Calculated results with some random noise added

| compound | space group | case | theory | remark | result |
|---|---|---|---|---|---|
| bixbyite indium(III) oxide | Ia-3 | Zn_In-Zn_In associate | approximate HSE | - | transition level (2-/0) above Ev 1.76 eV |
| hexagonal gallium(III) nitride | - | Be_i-As_N associate | approximate HSE | the host may rearrange around As_N–Be_i(0) | transition level (0/2+) above Ev 3.12 eV |
| InGaZnO4 (IGZO) | P2/m | Zn_Ga-Li_Zn associate, an ordered alloy | approximate HSE | - | donor level (0/+) above Ev 0.93 eV |
| ordered Hf0.5Zr0.5O2 | Pc | Ta_Hf-La_Hf associate, an ordered alloy | approximate HSE | some electrons of La_Hf–Ta_Hf(-3) may be the host's own | triple acceptor level (3-/2-) above Ev 5.32 eV |